Machine-learning estimates, not calculations

4H-SiC, Cl_C-Sn_C complex; surrogate HSE06; complex binding energy for total charge +2: 0.14 eV